# Estimates from a network trained on simulations for real and hypothetical materials (not simulated directly)

LuGaF6 (space group Fm-3m)
functional: ML-r²SCAN
remark: without LO-TO splitting
ω_max(Γ): 637 cm⁻¹